Formula & Space group & Case & Theory & Remark & Result \\
\hline
tetragonal ZrO$_{2}$(100) with an orthorhombic PtSi(100) overlayer, lattice match 2 & - & - & ML-r²SCAN+rVV10 & this method failed a lab check & work of separation W$_{sep}$ 1.82 J/m^2 \\
Zr8Fe4Tc3IrW3 & Imma & (101) surface & ML-r2SCAN & - & surface energy per unit area 2.58 J/m^2 \\
MnTaB$_{2}$ & Pnma & - & ML-r2SCAN & - & incompressibility 261 GPa \\
Cr$_{6}$NdP$_{2}$O$_{14}$ & P$\bar{1}$ & - & ML-r²SCAN+U & 4f levels left out & estimated VBM–CBM gap 1.81 eV \\
Pd & Fm-3m & dilute Hf solute & ML-r2SCAN & - & heat of solution with respect to the pure elemental solute -3.78 eV \\
NbLaO$_{4}$(110) surface & I4$_{1}$/a & - & ML-r2SCAN & - & ionization energy 6.71 eV \\
CrF$_{3}$ & Pm$\bar{3}$m & P$_\text{Cr}$ defect & ML-r²SCAN with HSE06 band edges & further charges may be stable & (0/1+) charge transition level above the VBM 3.12 eV \\
Ag2HgSiO4 & Fmm2 & (010) surface & ML-RPBE & - & RPBE ΔE$_{ads}$(*H) -0.85 eV \\